Estimated by a model fitted to DFT

We ran ML-estimated HSE06 on a complex of a F atom occupying an O site and Mn substituting for Zr in Hf0.5Zr0.5O2 in hafnia's polar orthorhombic form, with Hf and Zr in alternate (001) planes (remark: shallow levels aren't counted) and found that its +1/0 level, VBM-referenced is 1.74 eV.
We ran ML-predicted HSE06 on a complex of N in place of one O atom and a F atom at an interstitial site in antiferrodistortive SrTiO3 (remark: shallow levels aren't counted) and found that its +4/+3 ionization level above the VBM is 1.19 eV.
When I migration by the vacancy mechanism in SnO2 [P42/mnm] (rutile, on O's site, paired with a vacancy of O, charge +1) is calculated with ML-predicted HSE06, the long-range migration barrier is 3.33 eV.
When Ta occupying one Al site next to the Al interstitial in wurtzite AlN is calculated with surrogate HSE06, the binding energy (positive if they attract) (Ta_Al(0) + Al_i(+1) → Ta_Al–Al_i(+1)) is 2.14 eV.
When a C atom at an interstitial site beside Lu substituting for Hf in monoclinic HfO2 [P21/c] is calculated with ML-estimated HSE06 (remark: shallow levels aren't counted), the (+3/0) level measured from the valence band maximum is 3.07 eV.
We ran estimated HSE06 on an interstitial N atom directly beside a single Ge vacancy in zinc-blende SiGe (an ordered alloy) and found that its binding energy when E_F lies at mid-gap is 2.68 eV.
When a nearest-neighbor pair of yttrium in place of one tin atom and substitutional barium on the tin sublattice in α-SnO [P4/nmm] is calculated with ML-predicted HSE06, the binding energy in the neutral charge state is 0 eV.
When Cu on Ga's site next to a vacancy of Sb in zinc-blende GaSb [F-43m] is calculated with ML-predicted HSE06, the fixed-charge binding energy (q = -3) is 0.29 eV.